Estimated by a model fitted to DFT

1. Si2CN4(100) [Aea2]/AgInO2(01-12) [R-3m] interface: ML-r2SCAN+rVV10 W_sep 1.4 J/m^2
2. Ca4P2O(101) [I4/mmm]/Tb2O2Te(101) [I4/mmm] interface: ML-r2SCAN+rVV10 W_sep 1.3 J/m^2
3. V3Ge(100) [Pm-3n]/Nb2Se3(10-1) [P2_1/m] interface: ML-r2SCAN+rVV10 W_sep 2 J/m^2
4. CaTe(100) [Fm-3m]/MgSe(100) [Fm-3m] interface: ML-r2SCAN+rVV10 W_sep 0.3 J/m^2
5. CuInTe2(110) [I-42d]/HgCdO2(010) [C2/m] interface: ML-r2SCAN+rVV10 W_sep 0.8 J/m^2
6. Pm-3m Pd3Sn(110) on P63/mmc TlInS2(10-12): ML-r2SCAN+rVV10 (remark: this method failed a lab check: work of separation) W_sep 1.7 J/m^2
7. Pm-3m HoHg(110) on Fm-3m VN(100): ML-r2SCAN+rVV10 W_sep 2.2 J/m^2
8. I4/mmm Ba2ZnN2(101) on R-3m CaGa2As2(11-20): ML-r2SCAN+rVV10 W_sep 0.9 J/m^2
9. TbHg(100) [Pm-3m]/YZn(111) [Pm-3m] interface: ML-r2SCAN+rVV10 W_sep 2.6 J/m^2
10. Ag(110) [Fm-3m]/ZnSnP2(110) [I-42d] interface: ML-r2SCAN+rVV10 (remark: this method failed a lab check: work of separation) W_sep 1.5 J/m^2
11. R-3m Bi(01-12) on Cmc21 Zn2PN3(100): ML-r2SCAN+rVV10 (remark: this method failed a lab check: work of separation) W_sep 0.5 J/m^2
12. ThRh3(111) [Pm-3m]/NaBr(100) [Fm-3m] interface: ML-r2SCAN+rVV10 (remark: this method failed a lab check: work of separation) W_sep 0.6 J/m^2
13. Au(001) on B-ended MgB2(0001) (aluminium diboride structure): ML-r2SCAN+rVV10 (remark: this method has passed no lab check, and failed one on pairs that react) W_sep 2.9 J/m^2
14. Pm-3m PrHg(110) on C2/m Sr2Ru3O10(10-1): ML-r2SCAN+rVV10 W_sep 4.6 J/m^2
15. Zr5Te4(110) [I4/m]/SnS(100) [Pnma] interface: ML-r2SCAN+rVV10 (remark: this method failed a lab check: work of separation) W_sep 0.5 J/m^2
16. LaZn5(0001) [P6/mmm]/Ir3Si(101) [I4/mcm] interface: ML-r2SCAN+rVV10 W_sep 4.1 J/m^2